| crystal | theory | unrelaxed work of separation [J/m²] |
|---|---|---|
| 1L-SnS$_2$/Au(110) interface | ML-r2SCAN+rVV10 | 0.82 |
| monolayer MoTe2 on Ta(100) | ML-r2SCAN+rVV10 | 1.91 |
| 1L-h-BN/PtTe interface | ML-r2SCAN+rVV10 | 0.26 |
| 1L-arsenene/NiAl(110) interface | ML-r2SCAN+rVV10 | 1.11 |
| 1L-BiOCl/TaC(100) interface | ML-r2SCAN+rVV10 | 0.48 |
| monolayer BiOBr on Sn(101) | ML-r2SCAN+rVV10 | 0.26 |
| 1L-α-In$_2$Se$_3$ (tetrahedral In down)/TiN(100) interface | ML-r2SCAN+rVV10 | 0.57 |
| monolayer SnS on Ir(111) | ML-r2SCAN+rVV10 | 1.86 |
| 1L-ZrSe$_3$/Cu$_3$Au(111) interface | ML-r2SCAN+rVV10 | 1.33 |
| 1L-MoS$_2$/TaS$_2$ interface | ML-r2SCAN+rVV10 | 0.32 |
| 1L-α-In$_2$Se$_3$ (tetrahedral In down)/NiTe$_2$ interface | ML-r2SCAN+rVV10 | 0.27 |
| 1L-BiOCl/Pt(100) interface | ML-r2SCAN+rVV10 | 0.65 |
| 1L-PdS$_2$/HfTe$_2$ interface | ML-r2SCAN+rVV10 | 0.26 |
| 1L-ZrNCl/W(111) interface | ML-r2SCAN+rVV10 | 0.79 |
| 1L-MoS$_2$/Re(0001) interface | ML-r2SCAN+rVV10 | 1.61 |
| 1L-HfSe$_2$/TiN(100) interface | ML-r2SCAN+rVV10 | 0.90 |
| 1L-SnS$_2$/ZrTe$_2$ interface | ML-r2SCAN+rVV10 | 0.22 |
| 1L-PtTe$_2$/Ni(100) interface | ML-r2SCAN+rVV10 | 1.89 |
| 1L-MoS$_2$/Cd(0001) interface | ML-r2SCAN+rVV10 | 0.49 |
| 1L-ZrS$_3$/Ni(111) interface | ML-r2SCAN+rVV10 | 2.45 |
| 1L-Sb$_2$Te$_3$/Mo(110) interface | ML-r2SCAN+rVV10 | 2.92 |
| 1L-HfS$_2$/As(01$\bar{1}$2) interface | ML-r2SCAN+rVV10 | 0.34 |
| 1L-ZrNCl/VN(100) interface | ML-r2SCAN+rVV10 | 0.54 |
| 1L-SnO/CoSi$_2$(111) interface | ML-r2SCAN+rVV10 | 1.21 |
| monolayer h-BN on Pt(111) | ML-r2SCAN+rVV10 | 0.49 |
| 1L-ZrS$_3$/1T-TaSe$_2$ interface | ML-r2SCAN+rVV10 | 0.28 |
| 1L-PbI$_2$/Co(10$\bar{1}$0) interface | ML-r2SCAN+rVV10 | 0.58 |
| 1L-InSe/Pb(111) interface | ML-r2SCAN+rVV10 | 0.35 |
| 1L-α-In$_2$Se$_3$ (octahedral In down)/Mg(0001) interface | ML-r2SCAN+rVV10 | 3.43 |
| monolayer BiOI on Pt(100) | ML-r2SCAN+rVV10 | 0.97 |
| 1L-ZrNCl/TaSe$_2$ interface | ML-r2SCAN+rVV10 | 0.23 |
| 1L-WSi$_2$N$_4$/PdBi$_2$ interface | ML-r2SCAN+rVV10 | 0.31 |